Output of a DFT surrogate for materials that may not exist (not simulated directly)

Crystal & Theory & Density [g/cm³] \\
\hline
a-Y0.44Ge0.39Mg0.17O1.61 & an ML model of a learned potential & 4.41 \\
a-Ge0.47As0.09Te0.44 & an ML model of a learned potential & 5.32 \\